beta-W, Co as a dilute alloying solute; ML-r²SCAN; heat of solution from its element 0.76 eV
Zr (P63/mmc), dilute Ti solute; ML-r²SCAN; heat of solution from its element 0.26 eV